ML estimates (not first-principles results).

ML-r2SCAN meta-GGA run on N5AlAs (P4/mmm) finished: elastic constant (C66) = 41.1 GPa
ML-r2SCAN meta-GGA run on In2ZnTi8Ca9Sb4 (P4/m) finished: elastic constant (C66) = 35.8 GPa
ML-r2SCAN meta-GGA run on NbNi3Y4 (P4/mmm) finished: elastic constant (C66) = 37.0 GPa
ML-r²SCAN+U+rVV10 run on WSbO2F6 (P-1) finished: elastic constant (C66) = 16.7 GPa
ML-r2SCAN meta-GGA run on PdLa2CdO6 (P2/c) finished: elastic constant (C66) = 49.1 GPa
ML-r2SCAN meta-GGA run on Sn4Al2CaLa (Amm2) finished: elastic constant (C66) = 33.4 GPa
ML-r²SCAN+U run on AsWO2 (C2/m) finished: elastic constant (C66) = 32.6 GPa
ML-r2SCAN meta-GGA run on AgLaTeS (Cmm2) finished: elastic constant (C66) = 26.7 GPa
ML-r2SCAN meta-GGA run on CaRuCuSi2 (I-4m2) finished: elastic constant (C66) = 67.2 GPa
ML-r²SCAN+rVV10 run on InHg2LiTe4 (I-42m) finished: elastic constant (C66) = 18.8 GPa
ML-r2SCAN meta-GGA run on Y2Zn11In11CoNi (P42/mmc) finished: elastic constant (C66) = 33.4 GPa
ML-r2SCAN meta-GGA run on Cs2SrF4 (I4/mmm) finished: elastic constant (C66) = 11.7 GPa
ML-r2SCAN meta-GGA run on WCu4Al10LaCa7 (Pm) finished: elastic constant (C66) = 41.9 GPa
ML-r2SCAN meta-GGA run on Al5Co2Ce (Immm) finished: elastic constant (C66) = 81.3 GPa
ML-r2SCAN meta-GGA run on Al3MgY4 (I4/mmm) finished: elastic constant (C66) = 21.9 GPa
ML-r2SCAN meta-GGA run on Ba2Pd3 (Immm) finished: elastic constant (C66) = 28.1 GPa
ML-r2SCAN meta-GGA run on Ir10Ga3Al2Mg27Ca18 (P1) finished: elastic constant (C66) = 27.4 GPa
ML-r2SCAN meta-GGA run on Ga2InY5 (I4/mcm) finished: elastic constant (C66) = 40.2 GPa
ML-r2SCAN meta-GGA run on NiZrScSi2 (C2/m) finished: elastic constant (C66) = 95.3 GPa
ML-r²SCAN+rVV10 run on Cu2KSe2 (Amm2) finished: elastic constant (C66) = 13.3 GPa
ML-r2SCAN meta-GGA run on Al5Rh3La2 (Cmc21) finished: elastic constant (C66) = 39.6 GPa
ML-r2SCAN meta-GGA run on CaKB3O6 (C2/c) finished: elastic constant (C66) = 30.1 GPa
ML-r2SCAN meta-GGA run on TlCu2H3P2O8F2 (C2/m) finished: elastic constant (C66) = 23.1 GPa
ML-r²SCAN+rVV10 run on In8Cd8Rb7KP16 (Pna21) finished: elastic constant (C66) = 22.1 GPa